1. MnHgBr4 in P-3: ML-r²SCAN+U+rVV10 shifted to the HSE06 gap direct-transition absorption onset at α = 10 × 10⁴ cm⁻¹ 3.64 eV
2. gamma-CaCl2·4H2O: ML-r²SCAN+rVV10 shifted to the HSE06 gap direct-transition absorption onset at α = 10 × 10⁴ cm⁻¹ 7.79 eV
3. CoBiF5 in C2/c: ML-r²SCAN+U shifted to the HSE06 gap direct-transition absorption onset at α = 10 × 10⁴ cm⁻¹ 6.03 eV
4. LaTlI4 in P2/m: ML-r²SCAN+rVV10 shifted to the HSE06 gap direct-transition absorption onset at α = 10 × 10⁴ cm⁻¹ 3.81 eV